Ga2SrRaH10 (space group P2_1/c) (temp. 300 K) was studied in ML-r2SCAN, where its isotopically pure κ_ph equals 1.12 W/m·K. Within ML-r2SCAN, YBePbO4 (space group C2/c) is found to have an ε_∞ (r2SCAN) of 4.91. the (10-10) GeAu5 surface (space group P6/mmm) was studied in an ML model of the study of adsorption in HSE06 (starting from r2SCAN's structures), where its adsorption energy E_ads of H at the HSE06 level equals -0.03 eV. Within ML-HSE06, Y4DyGdNa4S11 (space group Cmm2) (remark: 4f levels left out) is found to have a predicted E_g of 3.05 eV.